Properties predicted by machine learning:

We ran ML-r²SCAN on amorphous Si65Nb35 oxynitride with 12% N (remark: a learned potential made the glass) and found that its predicted band gap E_g including band-tail states is 2.55 eV.
We ran ML-HSE06 on amorphous Ga10Si15S43Se32 (remark: a learned potential made the glass) and found that its predicted electronic band gap ignoring tail states is 2.55 eV.
We ran ML-HSE06 on amorphous Te85Al9S6 (remark: a learned potential made the glass) and found that its predicted electronic band gap ignoring tail states is 1.23 eV.
We ran ML-HSE06 on amorphous S87Sb8Ge5 (remark: a learned potential made the glass) and found that its predicted electronic band gap ignoring tail states is 2.75 eV.
We ran ML-r²SCAN+D3 on amorphous S29Ge15Se49Te7 (remark: a learned potential made the glass) and found that its predicted electronic band gap ignoring tail states is 1.76 eV.
When amorphous Sc2O3-GeO2-TiO2 (35.1 mol% Sc2O3 and 14.9 mol% TiO2, balance GeO2) is calculated with ML-r²SCAN (remark: a learned potential made the glass), the predicted band gap E_g including band-tail states is 3.55 eV.
We ran ML-r²SCAN+D3 on amorphous S39As32Ge29 (remark: a learned potential made the glass) and found that its predicted electronic band gap ignoring tail states is 1.59 eV.
When amorphous Se74Ga9As9Sb8 is calculated with ML-r²SCAN+D3 (remark: a learned potential made the glass), the predicted electronic band gap ignoring tail states is 1.28 eV.
We ran ML-r²SCAN on amorphous Sr60Si40 oxynitride with 17% N (remark: a learned potential made the glass) and found that its predicted band gap E_g including band-tail states is 2.91 eV.
We ran ML-r²SCAN on amorphous Ta2O5/TiO2-doped SiO2 (10.5 mol% Ta2O5 and 8.8 mol% TiO2) (remark: a learned potential made the glass) and found that its predicted band gap E_g including band-tail states is 3.88 eV.
When amorphous Se54Te26Si17Sb3 is calculated with ML-r²SCAN+D3 (remark: a learned potential made the glass), the predicted electronic band gap ignoring tail states is 1.45 eV.
We ran ML-r²SCAN on amorphous Al2O3-MgO-SiO2-Ta2O5 (35.4 mol% SiO2, 22.2 mol% Al2O3 and 4.4 mol% Ta2O5, balance MgO) (remark: a learned potential made the glass) and found that its predicted band gap E_g including band-tail states is 4.20 eV.
We ran ML-r²SCAN on amorphous SiO2-Sc2O3 (29.9 mol% Sc2O3, balance SiO2) (remark: a learned potential made the glass) and found that its predicted band gap E_g including band-tail states is 4.30 eV.
We ran ML-HSE06 on amorphous Te30Se28Si27Ge15 (remark: a learned potential made the glass) and found that its predicted electronic band gap ignoring tail states is 1.93 eV.
We ran ML-r²SCAN+D3 on amorphous Sb23Ge24Te21S32 (remark: a learned potential made the glass) and found that its predicted electronic band gap ignoring tail states is 1.27 eV.
When amorphous Se69S31 is calculated with ML-r²SCAN+D3 (remark: a learned potential made the glass), the predicted electronic band gap ignoring tail states is 1.85 eV.